Estimates for ideal, clean interfaces

Fm-3m PaN(100) on P-62m Pt2Ge(10-10); ML-predicted r2SCAN+rVV10; work of separation: 3.5 J/m2
ScS(100) on cubic ZnS(100); ML-predicted r2SCAN+rVV10 (remark: this method failed a lab check: work of separation); work of separation: 1.2 J/m2
CaTi2O4(010) on NiCl2(0001); ML-predicted r2SCAN+rVV10 (remark: this method failed a lab check: work of separation); work of separation: 0.4 J/m2
Pm-3m SrTl(100) on P-3m1 Pr2O2Se(01-11); ML-predicted r2SCAN+rVV10 (remark: this method failed a lab check: work of separation); work of separation: 0.9 J/m2
Ir(111) on WSi2(101) (molybdenum disilicide structure); ML-predicted r2SCAN+rVV10 (remark: this method has passed no lab check, and failed one on pairs that react); work of separation: 4.5 J/m2
NiSi2(110) on Ti3SiC2(0001); ML-predicted r2SCAN+rVV10; work of separation: 4.3 J/m2
ZrC(100) on Pt2Ge3(201); ML-predicted r2SCAN+rVV10; work of separation: 2.3 J/m2
ScB2(10-11) on KHoS2(10-14); ML-predicted r2SCAN+rVV10 (remark: this method failed a lab check: work of separation); work of separation: 1.2 J/m2
PaIr3(100) on t-HfO2(001); ML-predicted r2SCAN+rVV10 (remark: this method failed a lab check: work of separation); work of separation: 1.8 J/m2
Co2MnSi(111) on AlF3(10-14); ML-predicted r2SCAN+rVV10 (remark: this method failed a lab check: work of separation); work of separation: 0.8 J/m2
TeO2(101) on Ba5Sb4(100); ML-predicted r2SCAN+rVV10; work of separation: 1.1 J/m2
MoN(10-10) on NbRh3(100); ML-predicted r2SCAN+rVV10; work of separation: 5 J/m2
P-62m Pd2Si(10-10) on I4/mcm Ni2B(110); ML-predicted r2SCAN+rVV10; work of separation: 3.7 J/m2
TiB(101) on Ga(001); ML-predicted r2SCAN+rVV10; work of separation: 3.6 J/m2
tetragonal YSi2(001) on GdSb(100); ML-predicted r2SCAN+rVV10; work of separation: 1.4 J/m2
NiSi(111) on Hf2N2S(0001); ML-predicted r2SCAN+rVV10 (remark: this method failed a lab check: work of separation); work of separation: 2 J/m2
Ti2O(0001) on SrAl4O7(100); ML-predicted r2SCAN+rVV10 (remark: this method failed a lab check: work of separation); work of separation: 1.9 J/m2
SrS(100) on SrSe(100); ML-predicted r2SCAN+rVV10; work of separation: 1.1 J/m2
InS(100) on CuInS2(110); ML-predicted r2SCAN+rVV10; work of separation: 0.6 J/m2
CaI2(0001) on ZrGeTe4(010); ML-predicted r2SCAN+rVV10; work of separation: 0.2 J/m2
LuPd(100) on Ta4N5(100); ML-predicted r2SCAN+rVV10; work of separation: 3.5 J/m2
RuSe2(100) on BaHCl(101); ML-predicted r2SCAN+rVV10; work of separation: 1 J/m2
YbSi2(11-21) on ZnAs(010); ML-predicted r2SCAN+rVV10 (remark: this method failed a lab check: work of separation); work of separation: 1.2 J/m2
Pna21 CdP2(010) on I-42m Zr3GeO8(001); ML-predicted r2SCAN+rVV10; work of separation: 0.6 J/m2
P4/mbm YB4(110) on P4/nmm LaCuOSe(101); ML-predicted r2SCAN+rVV10 (remark: this method failed a lab check: work of separation); work of separation: 2.2 J/m2
HfN(100) on hexagonal Co(0001); ML-predicted r2SCAN+rVV10; work of separation: 3.3 J/m2
Ga3PO7(11-20) on BaS(100); ML-predicted r2SCAN+rVV10; work of separation: 1.8 J/m2
Ir2Si(001) on Rh(100); ML-predicted r2SCAN+rVV10; work of separation: 4.7 J/m2
GaSb(111)A on KLaS2(0001); ML-predicted r2SCAN+rVV10; work of separation: 0.3 J/m2
Im-3m Cr(111) on Fm-3m MgO(100); ML-predicted r2SCAN+rVV10 (remark: this method failed a lab check: work of separation); work of separation: 1.4 J/m2
I4/mmm Y2BiO2(101) on Cmc21 Ge2ON2(110); ML-predicted r2SCAN+rVV10 (remark: this method failed a lab check: work of separation); work of separation: 2 J/m2
Pd3Te2(010) on Ba2MgWO6(110); ML-predicted r2SCAN+rVV10 (remark: this method failed a lab check: work of separation); work of separation: 0.8 J/m2